# Neural-network predictions for known or invented materials

Q: What does ML-r2SCAN+rVV10 give for non-crystalline Sn–Si–O–N (21.9 at.% Sn, 16.5 at.% Si, 30.8 at.% O and 30.8 at.% N) (remark: a learned potential made the glass)?
A: The gravimetric density is 5.0 g/cm³.

Q: What does ML-DFT-r2SCAN give for Cd27SeS26 in F-43m, no. 216?
A: The electronic part of the relative permittivity at the r²SCAN level is 5.6.

Task: estimate the ML-r2SCAN+rVV10 result for Cs2Sr2In5Sb2Au2 in F-43m, no. 216.
Answer: bulk modulus B0 36 GPa

Task: estimate the ML-HSE06 with spin–orbit coupling result for Al0.3125Ga0.6875N/In0.5625Ga0.4375As on InP(110) (remark: this method failed a lab check).
Answer: CBM of In0.5625Ga0.4375As relative to Al0.3125Ga0.6875N -0.6 eV